## amorphous Al50Si50 oxynitride with 37% N
ML-DFT-r2SCAN results
remark: a learned potential made the glass
formation energy per atom: -2.25 eV per atom

## melt-quenched amorphous Sc0.45Mg0.33Al0.22O1.335
ML-DFT-r2SCAN results
remark: a learned potential made the glass
formation energy per atom: -3.24 eV per atom

## melt-quenched amorphous As30Ga29Sb15Se26
ML-r2SCAN+D3 results
remark: a learned potential made the glass
formation energy per atom: -0.25 eV per atom

## melt-quenched amorphous Si0.88Mg0.12OxNy (N/(N+O) = 0.07)
ML-DFT-r2SCAN results
remark: a learned potential made the glass
formation energy per atom: -2.75 eV per atom